The numbers that follow are not calculations or measurements: all are machine-learned estimates of what the specified method would give. Some random noise has been added.

For a system consisting of the first-neighbour pair formed by an extra Ag atom between lattice sites and the Pd interstitial in fluorite CeO2 (remark: all defects neutral), the ML-predicted HSE06 defect-defect binding energy is 0.9 eV.
The ML-predicted HSE06 complex binding energy (sum of the two neutral formation energies minus that of the neutral pair) for a single Na atom replacing Mo immediately neighbouring a vacancy on the Mo sublattice in monolayer MoSe2 is 1.4 eV.
The table lists the ML-predicted HSE06 defect-pair binding energy (all species neutral, positive for attraction) for the nearest-neighbour configuration of one Al atom in place of a host Ti atom and Ta at an interstitial site in SrTiO3 as 3.0 eV.
In the case of Na at an interstitial site adjacent to Pt at an interstitial site in TiO2 (I41/amd), the binding energy (separated minus paired, all defects neutral) from ML-predicted HSE06 is about 0.64 eV.
The ML-predicted HSE06 functional places the defect binding energy (pair and separate parts all uncharged, positive means bound) for a single Hf vacancy paired with vanadium substituting for Hf at nearest-neighbour distance in HfO2 (P21/c) at about 4.47 eV.
At the ML-predicted HSE06 level, the neutral-state binding energy for a single Ti vacancy adjacent to S substituting for O in anatase TiO2 is 3.79 eV.
For substitutional B on the Ca site and substitutional Br on the F site on neighbouring sites in CaF2, the complex binding energy (sum of the two neutral formation energies minus that of the neutral pair) expected from ML-predicted HSE06 is about 1.0 eV.
In ML-predicted HSE06, the association energy (energy released on pairing, with all species neutral) associated with an extra F atom between lattice sites and Au on the Al sublattice side by side in zinc-blende AlAs is about 0.5 eV.
The value we adopt for the ML-predicted HSE06 pairing energy (isolated neutral defects minus neutral pair, positive if bound) of substitutional Zr on the Cd site paired with the Se_Te substitutional defect at nearest-neighbour distance in zinc-blende CdTe is 0.69 eV.
With ML-predicted HSE06, the defect-defect binding energy for an extra Hf atom between lattice sites adjacent to the Sr-on-Ga substitution in GaSb (F-43m) (remark: all defects neutral) is about 2.2 eV.
The ML-predicted HSE06 value of the defect-pair binding energy for the Hf interstitial as a nearest neighbour of the O_i defect in tetragonal SrTiO3 (remark: all defects neutral) is 3.78 eV.
The predicted neutral-state binding energy for the nearest-neighbour configuration of substitutional Fe on the Hf site and In substituting for Hf in monoclinic HfO2, using ML-predicted HSE06, is 0.3 eV.
For a single Bi atom replacing Se immediately neighbouring an extra Au atom on the monolayer in monolayer MoSe2 (remark: all defects neutral), the defect-defect binding energy expected from ML-predicted HSE06 is 1.1 eV.
